formula, space group, method, result
MnCuNb₂O₇, "C2, no. 5", ML-r2SCAN+U, vibrational contribution to the free energy at 1000 K -246 meV atom⁻¹
Sr₂EuVO₆, "R-3, no. 148", ML-DFT-r2SCAN, density 5.78 g cm⁻³
cesium lanthanum double tungstate, "C2/c, no. 15", ML-DFT-r2SCAN, vibrational contribution to the free energy at 600 K -68 meV atom⁻¹
ScZn₂Ga₃, "Cmmm, no. 65", ML-DFT-r2SCAN, r.m.s. Fermi speed 9.2 ×10⁵ m/s